## Sr2ZnHfTe5 (strontium zinc hafnium telluride) in Cmc2_1
ML-r2SCAN+rVV10 results
average electron effective mass: 0.42 m_0

## Li3AgBr4 in Pmn21
ML-r2SCAN+rVV10 results
average electron effective mass: 0.42 m_0

## Bi4CdTa4CaO18 in C2/c
ML-DFT (r2SCAN) results
average electron effective mass: 0.97 m_0

## Li5SbO5 in C2/c
ML-DFT (r2SCAN) results
average electron effective mass: 0.58 m_0

## FeSc4Te4PS2 in P-1
ML-DFT (r2SCAN) results
average electron effective mass: 1.91 m_0

## LiCdInF6 (lithium cadmium indium fluoride) in P4_2nm
ML-DFT (r2SCAN) results
average electron effective mass: 0.55 m_0

## BiAlSnO5 in Pbam
ML-DFT (r2SCAN) results
average electron effective mass: 0.60 m_0

## PbYAgS3 in C2/m
ML-r2SCAN+rVV10 results
average electron effective mass: 0.42 m_0

## CuMnO2 in C2/m
ML-r2SCAN+U results
average electron effective mass: 1.22 m_0

## YSr2AsO6 in Fm-3m
ML-DFT (r2SCAN) results
average electron effective mass: 0.48 m_0

## ZnMg2Te3O12 in P-1
ML-DFT (r2SCAN) results
average electron effective mass: 0.39 m_0

## Sr3CaLa4O10 (strontium calcium lanthanum oxide) in P2_1
ML-HSE06 with spin-orbit coupling where it matters, over all directions results
average electron effective mass: 0.99 m_0

## LaAlPtF10 (lanthanum aluminum platinum fluoride) in P2_1/c
ML-DFT (r2SCAN) results
average electron effective mass: 10.8 m_0

## Rb3Tl2Br5 in C2/m
ML-r2SCAN+rVV10 results
average electron effective mass: 0.65 m_0

## Mg2SnO4 (magnesium tin oxide) in Fd-3m
ML-DFT (r2SCAN) results
average electron effective mass: 0.33 m_0

## Al2Ge3Te4Se2 in Pccn
ML-DFT (r2SCAN) results
average electron effective mass: 0.39 m_0

## N24H32Y2O22 in P-1
ML-r2SCAN+rVV10 results
average electron effective mass: 21.8 m_0

## alpha-AlNa3H6
ML-DFT (r2SCAN) results
average electron effective mass: 0.50 m_0

## Cu5Cr5Rb2K3F30 in Pnma
ML-r2SCAN+U results
average electron effective mass: 11.6 m_0

## ScMg2Ca4NaS8 in C2/m
ML-DFT (r2SCAN) results
average electron effective mass: 0.61 m_0

## GeCoI4 in I41/a
ML-r2SCAN+rVV10 results
average electron effective mass: 5.8 m_0

## MgK6Br6Cl2 in P4_122
ML-DFT (r2SCAN) results
average electron effective mass: 0.41 m_0

## K5BrO6 in C2/m
ML-DFT (r2SCAN) results
average electron effective mass: 0.71 m_0

## HgP2 (mercury phosphide) in R3m
ML-r2SCAN+rVV10 results
average electron effective mass: 0.188 m_0

## Cs2MgVCl6 (cesium magnesium vanadium chloride) in P-3m1
ML-r2SCAN+U+rVV10 results
average electron effective mass: 10.0 m_0

## C12H8LiN3O5 in P-1
ML-r2SCAN+rVV10 results
average electron effective mass: 7.3 m_0

## NaGaHfBr6 (sodium gallium hafnium bromide) in Cm
ML-r2SCAN+rVV10 results
average electron effective mass: 2.17 m_0

## Fr2KTlCl6 (francium potassium thallium chloride) in Fm-3m
ML-r2SCAN+rVV10 results
average electron effective mass: 0.65 m_0

## NaCdZn2F7 (sodium cadmium zinc fluoride) in Imma
ML-DFT (r2SCAN) results
average electron effective mass: 0.49 m_0

## La3AgIn2Te8 (lanthanum silver indium telluride) in I-42d
ML-DFT (r2SCAN) results
average electron effective mass: 0.65 m_0

## CsAlN4H8 in P4/n
ML-r2SCAN+rVV10 results
average electron effective mass: 0.42 m_0

## PdCaSiS4 in P2_1/m
ML-r2SCAN+rVV10 results
average electron effective mass: 0.70 m_0